Surrogate-model predictions

When Fddd TiGe2(001) on Fm-3m ScSb(100) is calculated with estimated r2SCAN+rVV10, the work of separation is 1.52 J/m². We ran estimated r2SCAN+rVV10 on the orthorhombic MoP2(010)/orthorhombic GdAlO3(001) interface (remark: this method failed a lab check: work of separation) and found that its work of separation is 0.66 J/m². We ran estimated r2SCAN+rVV10 on the hexagonal Sc5Ge3(10-10)/tetragonal Bi2O2Te(103) interface (remark: this method failed a lab check: work of separation) and found that its work of separation is 2.97 J/m². We ran estimated r2SCAN+rVV10 on the orthorhombic Nb2C(100)/hexagonal YB2(10-11) interface and found that its work of separation is 3.75 J/m². When the tetragonal NbP(001)/cubic LaNi2(100) interface is calculated with estimated r2SCAN+rVV10, the work of separation is 3.35 J/m². When Fm-3m CoSi2(110) on P21/c Pd7Se2(100) is calculated with estimated r2SCAN+rVV10, the work of separation is 3.13 J/m². We ran estimated r2SCAN+rVV10 on P42/mnm RuO2(110) on P42/m PdS(101) (remark: this method failed a lab check: work of separation) and found that its work of separation is 1.44 J/m². We ran estimated r2SCAN+rVV10 on the tetragonal Zr9S2(001)/tetragonal Zr3GeO8(001) interface (remark: this method failed a lab check: work of separation) and found that its work of separation is 2.79 J/m². We ran estimated r2SCAN+rVV10 on Pm-3m SrHg(100) on P4/nmm LaCuOSe(100) (remark: this method failed a lab check: work of separation) and found that its work of separation is 1.18 J/m². We ran estimated r2SCAN+rVV10 on P4/mmm CuAu(110) on I-42m Cu2CdGeSe4(001) (remark: this method failed a lab check: work of separation) and found that its work of separation is 1.04 J/m². When the hexagonal Hf5Al3N(10-10)/tetragonal CuAlSe2(110) interface is calculated with estimated r2SCAN+rVV10 (remark: this method failed a lab check: work of separation), the work of separation is 1.61 J/m². When the cubic YP(100)/cubic PtP2(100) interface is calculated with estimated r2SCAN+rVV10 (remark: this method failed a lab check: work of separation), the work of separation is 1.74 J/m².